Machine-learning estimates, not calculations

Pm-3m TmAu(110) on R-3m KDyS2(10-14) by estimated r2SCAN+rVV10 (remark: this method failed a lab check: work of separation) -> work of separation per unit area 1.25 J/m^2